Estimates, from a fitted model

For each compound: ML-estimated total thermal conductivity [W/(cm K)]; ML-estimated characteristic Debye temperature [kelvins]; ML-estimated bulk modulus [GPa]; ML-estimated tensile modulus [GPa]; ML-estimated volume per atom [Å³]
SrGeN2 is 0.068 402 115 129 14.65
HoTlTe₂ is 0.0096 157 33.1 50 33.5
LiBiSO is 0.0142 245 57 69 17.33
Pr2Pt7P4 is 0.085 235 168 140 16.91
Cd2Si is 0.074 273 63 83 21.9
Cs₃Bi₂I₆F₃ is 0.00258 117 14.9 19.3 37.9
Sr₀.₆AgHg₀.₄SI is 0.00293 144 29.5 32.1 28.4
Ca₁.₀₀₄Mg₀.₃₉₂₈Cu₀.₅₈₉₂Fe₀.₀₁₁Mn₀.₀₀₃C₂O₆ is 0.0418 506 91 102 10.81
MnBiSeCl₂ is 0.0085 178 36.4 39.8 25.0
FeAgSb is 0.096 224 80 82 18.33
LaZn2Sb2 is 0.063 235 59 71 25.7
MgCr₂Se₄ is 0.0329 266 74 71 21.6
Rb₂YScH₈ is 0.0248 316 24.9 42.7 15.52
La₂Zr₂Se₇ is 0.0083 241 67 77 25.2
KCdBi is 0.0134 144 22.0 31.1 34.8
MgFe6As4 is 0.0261 321 122 121 13.99
HgAsS₃ is 0.0088 175 25.6 35.7 23.4
CeCuP₂ is 0.056 334 98 133 18.40
NaLa₂H₂Br₅ is 0.0136 185 26.1 35.3 26.1
RbMgBi is 0.0257 187 22.8 33.0 35.2
Pr3B2S8Br is 0.0099 268 49.9 61 22.0
Zn₆Ge₅S₁₆ is 0.0247 280 38.4 55 21.4
Y₃O₄I is 0.0433 338 83 102 17.61
Tl3SbSe3 is 0.00318 107 19.2 17.3 29.5
Bi₈Se₃O₉ (#2) is 0.0097 212 64 74 18.53
KSrAs is 0.0154 220 28.5 36.7 33.7
Ru₁₁Sb₈ is 0.059 276 166 162 17.37
Sr₂Ca₂B₄O₁₀ (#14) is 0.0234 464 84 100 12.23
Ce₀.₆₉Nd₀.₃₁O₁.₈₇₅ is 0.056 426 172 199 13.96
calcium hafnium sulfide (CaHfS₃) is 0.0182 314 74 95 21.8
Tl₂YLuF₈ (#88) is 0.0115 227 55 58 16.41
Na₃InSe₃ is 0.0112 188 22.6 26.0 27.1